Estimates, from a fitted model

Columns: ML-estimated band gap [electron volts]; ML-estimated highest phonon frequency [THz]; ML-estimated melting point [K]
RbRe$_{6}$S$_{8}$Br$_{2.85}$O$_{0.15}$ = 1.7 16.4 1033
BeAgAsS$_{3}$ = 2.2 16.5 902
Ga$_{0.04}$In$_{0.96}$P = 1.4 9.91 1265
NY(TeO$_{3}$)$_{2}$ = 3.6 32.7 1138
ZnIn$_{2}$Se$_{2.9}$Te$_{1.1}$ (I$\bar{4}$2m, #121) = 1.7 6.47 1252
BaTi$_{0.38}$Ir$_{0.62}$O$_{3}$ (Pm$\bar{3}$m, #221) = 0.56 21.6 1926
CsFeAsSe$_{3}$ = 1.1 9.13 891
KTiVO5 (Pna21) = 2.4 29.6 1368
SbPO = 1.8 21.3 835
Rb$_{3}$Pr$_{3}$Ta$_{4}$S$_{16}$ = 1.7 12.9 1376
PrTaO4 = 4.4 24.5 2146
La$_{2}$SeO$_{6}$ = 4.6 25.0 1877
MoCoCu2O6 = 2.0 26.3 1233
Ge$_{0.91}$Sn$_{0.09}$O$_{2}$ = 4.4 27.4 1366
Rb2W4O13 = 3.3 31.0 1334
C10H7BrO2 = 2.7 99.5 487
Ag$_{2}$Sn$_{0.4}$Ge$_{0.6}$S$_{3}$ = 1.8 12.6 998
Fe$_{0.25}$Ca$_{0.75}$F$_{2}$ = 4.8 14.5 1379
La0.96Eu0.04CuTeO = 2.2 11.8 1707
LiSb$_{0.92}$Te$_{2}$As$_{0.08}$ (Fm$\bar{3}$m, #225) = 0.24 7.30 877
KCaBO$_{3}$ = 6.2 38.3 1512
CsPb$_{0.8}$Ge$_{0.2}$Br$_{3}$ = 2.2 5.27 814
Cd0.07Al0.93Te0.02As0.98 = 2.2 11.6 1697
CdC2(SN)2 = 4.0 61.2 556
HoGaO$_{3}$ = 5.1 20.7 2112
Y(InO$_{2}$)$_{3}$ = 3.3 19.1 2228
Rb0.15K0.85SmSe2 = 2.9 5.40 1643
Zn$_{0.2}$Mn$_{0.8}$Ga$_{2}$Se$_{4}$ = 2.5 8.00 1265
CoI$_{1.94}$Br$_{0.06}$O$_{6}$ = 3.5 26.2 758
TlAsS$_{3}$ (Immm, #71) = 2.0 12.6 663
PrFe0.98Ni0.02AsO = 0.31 13.8 1783
Al$_{3}$AgGeS$_{7}$ = 3.0 15.5 1269